Task: estimate the ML-r2SCAN result for HfNb₄VS₄ (space group I4mm, No. 107).
Answer: phonon-limited resistivity at 300 K 48 μΩ cm

Q: What does ML-r2SCAN give for Dy₆Zn₂Si₃Ag₆Au₁₄ (space group P4/mbm, No. 127)?
A: The phonon-limited resistivity at 300 K is 42.7 μΩ cm.

Q: What does ML-PBEsol give for LuMg₃Ni₁₀Pd₈ (space group I4/mmm, No. 139)?
A: The phonon-limited resistivity at 300 K is 10.8 μΩ cm.

Q: What does ML-r2SCAN give for Th₂Tc₃Co (space group C2/m, No. 12)?
A: The phonon-limited resistivity at 300 K is 77 μΩ cm.

Task: estimate the ML-r2SCAN result for Ba3La2Mg10 (space group R3m).
Answer: phonon-limited resistivity at 300 K 110 μΩ cm

Task: estimate the ML-r2SCAN result for LaHf₂Zn₉ (space group R-3m, No. 166).
Answer: phonon-limited resistivity at 300 K 39.2 μΩ cm

Q: What does ML-PBEsol + spin-orbit coupling give for Zr₂VAlN (space group P4/mmm, No. 123)?
A: The phonon-limited resistivity at 300 K is 50 μΩ cm.

Task: estimate the ML-r2SCAN result for DyMnAl (space group P-62m).
Answer: phonon-limited resistivity at 300 K 104 μΩ cm

Task: estimate the ML-r2SCAN result for Si₃Nb (space group I4/mmm, No. 139).
Answer: phonon-limited resistivity at 300 K 16.8 μΩ cm

Task: estimate the ML-r2SCAN result for Mg₄Rh₇Bi₆ (space group Im-3m, No. 229).
Answer: phonon-limited resistivity at 300 K 61 μΩ cm

Q: What does ML-r2SCAN give for CsNa₈Pt (space group R3m, No. 160)?
A: The phonon-limited resistivity at 300 K is 14.2 μΩ cm.

Task: estimate the ML-r2SCAN result for Ti4AlC3 (space group P63/mmc).
Answer: phonon-limited resistivity at 300 K 19.3 μΩ cm